{"compound": "WP2(111) (Cmc2_1) on BaS(100) (Fm-3m)", "method": "ML-r2SCAN+rVV10", "remark": "this method failed a lab check", "work per unit area to separate the interface into two free surfaces [J/m2]": 0.82}
{"compound": "amorphous Si59Ta34Ge7 oxide", "method": "ML-DFT (r2SCAN)", "remark": "a learned potential made the glass", "εs": 7.08}